Machine-learning estimates, not calculations

Task: estimate the ML-HSE06 hybrid DFT result for Al on Si's site next to Lu on Si's site in 3C-SiC [F-43m].
Answer: pair binding energy for Al_Si⁰ + Lu_Si⁰ → (Al_Si-Lu_Si)⁰ (positive if bound) 0.54 eV

Task: estimate the surrogate HSE06 hybrid DFT result for the Mo-Sc pair (Mo_Hf–Sc_Hf) in ferroelectric orthorhombic HfO2.
Answer: pair binding energy for Mo_Hf⁰ + Sc_Hf⁻ → (Mo_Hf-Sc_Hf)⁻ (positive if bound) 0.04 eV